Calculated results with some random noise added

1. zinc-blende CdTe, nearest-neighbor pair of a missing Te atom and Ag substituting for Cd: approximate HSE06 charge-neutral pair binding energy 1.63 eV
2. bulk 2H-WSe2, Nb_W substitutional defect in the first coordination shell of a vacancy left by a missing W atom: approximate HSE06 charge transition level (0/-1) below the conduction band minimum 0.93 eV
3. monoclinic HfO2 in P21/c, Y_Hf substitution: approximate HSE06 (0/-1) level measured from the valence band maximum 0.51 eV
4. α-quartz SiO2, 1NN complex of one N atom in place of a host O atom with N substituting for O: approximate HSE06 (remark: the host may rearrange around N_O–N_O(0); N_O–N_O(0) may not be converged) +1/0 ionization level above the VBM 2.84 eV
5. 4H-SiC, C atom occupying a Si site next to Sc substituting for Si: approximate HSE06 transition level below conduction band (0/-1) 2.37 eV
6. HfZrO4 in Pc, vacancy of Hf next to interstitial H, an ordered alloy: approximate HSE06 (remark: v_Hf–H_i(-5) may not be converged) thermodynamic -3/-5 level above the valence band 4.99 eV
7. fluorite CaF2, vacancy of F next to a vacancy of F: approximate HSE06 binding energy when E_F lies at the host's own trapped hole's level -0.83 eV
8. alpha-Al2O3, single Ca atom replacing Al paired with Cl occupying one O site at nearest-neighbour distance: approximate HSE06 transition level above valence band (+1/0) 0.51 eV